Estimates, from a fitted model

For each compound: ML-estimated elastic constant C44 [gigapascals]; ML-estimated bulk modulus K [GPa]
BaCl1.8Br0.2 12.3 32.7
Nd0.9Y0.1 18.1 33.4
Al0.8Co5.92Fe0.4Nb0.88 122 199
Ni2Re4CdMgO18 33.4 68
Sn2La 33.3 55
trigonal Cr2NaRb3O8 (P-3m1, No. 164) 14.3 30.9
Tl3CaCl5 9.1 19.9
Si23N4 63 100
K3InBr6 6.6 13.5
FeCoRh 106 186
Zn3Al2C3O12 54 132
Co3Sb5.3Se1.7 62 100
Dy0.92Er0.08P 51 96
Mg0.08AlZn0.74GaFe0.18O4 105 198
Si2.9Ti0.1N4 111 236
Fe2AgTl3I8 7.7 16.5